Estimated by a model fitted to DFT

## P6/mmm LaCu2(0001) on Pm-3m Fe4N(110)
ML-estimated r²SCAN+rVV10 results
separation work: 3.2 J m-2

## P63/mmc Ti(0001) on P4/nmm SmSF(001)
ML-estimated r²SCAN+rVV10 results
remark: this method failed a lab check: work of separation
separation work: 2.56 J m-2

## germanium (100) on YNiBi (100)
ML-estimated r²SCAN+rVV10 results
separation work: 1.77 J m-2

## tin (100) on strontium cyanamide (01-12)
ML-estimated r²SCAN+rVV10 results
remark: this method failed a lab check: work of separation
separation work: 0.4 J m-2

## P213 OsSi(100) on R-3m YOF(0001)
ML-estimated r²SCAN+rVV10 results
separation work: 0.7 J m-2

## NbIr<sub>3</sub> (111) on niobium diantimonide (10-1)
ML-estimated r²SCAN+rVV10 results
separation work: 2.53 J m-2

## aluminum (110) on erbium oxyselenide (0001)
ML-estimated r²SCAN+rVV10 results
remark: this method failed a lab check: work of separation
separation work: 1.33 J m-2

## TaNi<sub>3</sub> (001) on silicon ditelluride (0001)
ML-estimated r²SCAN+rVV10 results
separation work: 2.38 J m-2

## Ce(001) on B-ended MgB2(10−14) (aluminium diboride structure)
ML-estimated r²SCAN+rVV10 results
remark: this method has passed no lab check, and failed one on pairs that react
ideal work of separation (W<sub>sep</sub>): 2.65 J m-2

## gold (100) on LaOS (201)
ML-estimated r²SCAN+rVV10 results
remark: this method failed a lab check: work of separation
separation work: 0.92 J m-2

## rhodium (100) on hafnium diselenide (0001)
ML-estimated r²SCAN+rVV10 results
remark: this method failed a lab check: work of separation
separation work: 1.47 J m-2

## strontium carbonate (101) on barium selenide (100)
ML-estimated r²SCAN+rVV10 results
separation work: 0.4 J m-2